Estimates for ideal, clean interfaces

Compound; Method; Remark; Interfacial work of separation [J m-2]
TiSi(210)/Ta(110) interface; estimated r2SCAN+rVV10; this method has passed no lab check, and failed one on pairs that react; 4